{"formula": "amorphous Ni53Ta17Sr25Al5", "xc": "ML-r²SCAN", "remark": "a learned potential made the glass", "formation energy relative to the pure elements [eV/atom]": -0.04}
{"formula": "MoO2(−101) (tugarinovite structure) covered by K(110)", "xc": "ML-r2SCAN+rVV10", "remark": "this method failed a lab check", "separation work [J/m²]": 1.21}
{"formula": "LiC3O3", "sg": "Fddd", "xc": "ML-HSE", "high-frequency dielectric constant": 3.12}
{"formula": "Mg4Sc3N4(001)", "sg": "Amm2, #38", "xc": "an ML model of the study of adsorption in HSE06+D4 (starting from r2SCAN's structures)", "HSE06+D4 adsorption energy of chlorine [eV]": -2.67}